Rough figures, taken from calculations and perturbed at random

## germanium [Fd-3m, No. 227], migration of the B interstitial, diamond-cubic, singly positive
approximate HSE06 results
migration barrier (in all three dimensions): 0.52 eV